Estimates, from a fitted model

Columns: ML-estimated hardness [GPa]; ML-estimated enthalpy of formation [eV/atom]; ML-estimated bulk modulus [GPa]; ML-estimated shear modulus [GPa]; ML-estimated highest phonon frequency [wavenumbers]
MnZnSe2S: 2.55 -0.69 55 24.8 339
Cu1.86Bi0.14O: 2.44 -0.58 99 14.2 602
CrCoC2: 14.6 -0.02 250 137 907
Ti0.2Hf0.8C: 28.9 -1.05 237 189 628
PtSiO3 (Pnma): 9.5 -1.92 76 41.1 981
Cu0.022Si2.8885Ni2.0495Ge0.04 (P-3m1): 10.1 -0.36 157 70 401
ErRh3C: 4.22 -0.59 207 77 517
N2TiZn: 10.5 -1.03 155 63 770
ScCo2Si2: 9.9 -0.74 155 91 476
Bi1.0547As0.02Fe0.97Sb0.9353O4: 2.82 -1.43 54 24.1 708
Ti4AlC3: 7.1 -0.89 176 140 685
Ho2AlZn2H4: 5.1 -0.52 80 59 1034
Tl4InS3: 0.60 -0.42 22.0 10.8 263
EuGdAgS3: 1.83 -1.84 57 29.5 270
Nb5.1Co7.9 (R-3m): 13.9 -0.18 218 83 328
La0.88Ho2.12NbO7 (C222_1): 8.0 -3.65 131 74 853